Rough figures, taken from calculations and perturbed at random

When Zn on Sn's site next to Zn on Sn's site in rutile SnO2 is calculated with approximate HSE06 (remark: the host may rearrange around Zn_Sn–Zn_Sn(-1)), the binding energy (attraction positive) for Zn_Sn(-1) + Zn_Sn(0) → Zn_Sn–Zn_Sn(-1) is 1.41 eV.
We ran approximate HSE06 on Sn on Hf's site next to a vacancy of O in monoclinic HfO2 and found that its binding energy of the -1 complex is 2.49 eV.
We ran approximate HSE06 on arsenic at a silicon site paired with a missing silicon atom in zinc-blende SiGe [F-43m] (an ordered alloy) (remark: As_Si–v_Si(-1) can rearrange into a lower defect) and found that its binding energy of the pair in charge state -1 is 0.77 eV.
We ran approximate r2SCAN on the Mo interstitial with charge 0 in 4H-SiC (remark: The lowest form's or the saddle's largest moves, in the smaller cell and then in HSE06, add up to over 0.8 Å, so HSE06's value is less sure; If the spin changes on the way, to 2 unpaired electrons, the barrier in r2SCAN could be as low as 3.34 eV) and found that its migration barrier (within the (0 0 1) plane) is 3.71 eV.